formula & symmetry & case & method & remark & result \\
\hline
crystalline Hf3Pd/a-ZrO2 interface & - & - & ML-r²SCAN & a learned potential made the glass; this method failed a lab check & Φm,eff 3.60 eV \\
monoclinic Ca7Mn4O15 & P21/c & - & ML-r2SCAN+U & - & E_f -2.74 eV atom⁻¹ \\
monoclinic Si3O5 & P2/c & - & ML-r2SCAN+U and PBEsol+U & - & high-frequency dielectric constant 2.72 \\
Rh3Ir on amorphous Al2O3 & - & - & ML-r²SCAN & a learned potential made the glass & unrelaxed W_sep 1.37 J/m2 \\
trigonal BaAl2InSb3 & P3m1 & at 300 kelvin & ML-r2SCAN+rVV10 & - & isotopically pure lattice thermal conductivity 4.8 W m⁻¹ K⁻¹ \\
non-crystalline Y0.82Hf0.18O0.636N0.636 & - & - & ML-r2SCAN with HSE06's shift & a learned potential made the glass; this method failed a lab check & predicted E_Tauc 3.06 eV \\
junction between PbZrxTi1−xO3 (x = 0.5) and KNbxSb1−xO3 (x = 0.25) on BiScO3(001) & - & - & an ML model of a dielectric-dependent hybrid + SOC & this method failed a lab check & band offset CBM(KNb0.25Sb0.75O3) − CBM(PbZr0.5Ti0.5O3) -1.71 eV \\
As4Se3 & Pnma & interstitial H & an ML model of the study of a defect (r2SCAN+rVV10, against HSE06's band edges) & further charges may be stable & mid-gap defect formation energy in the most favourable chemical-potential limit 1.50 eV \\
KZnF3(100) covered by SrRuO3(010) & - & - & ML-r2SCAN+rVV10 with HSE06 band edges & this method failed a lab check & n-type Schottky barrier 2.13 eV \\
junction between InxGa1−xAs (x = 0.5625) and Al0.375Ga0.625As0.9375Sb0.0625 on In0.875Al0.125As(001) & - & - & ML-HSE06 + SOC & this method failed a lab check & band offset CBM(Al0.375Ga0.625As0.9375Sb0.0625) − CBM(In0.5625Ga0.4375As) 0.51 eV \\
cubic La21Mn8N12Bi7 & Fm-3m & neutral V(Bi) center, bismuth-rich environment & ML-r²SCAN & - & E_form 3.18 eV \\
junction between InxGa1−xN (x = 0.125) and InxGa1−xN (x = 0.0625) on GaN(10−10) & - & - & ML-HSE06 + SOC & this method failed a lab check & band offset VBM(In0.125Ga0.875N) − VBM(In0.0625Ga0.9375N) 0.07 eV \\